{"compound": "KLaS2(0001)/InP(111)A interface, lattice match 3", "method": "ML-r2SCAN+rVV10", "remark": "this method failed a lab check", "work of separation [J/m²]": 0.51}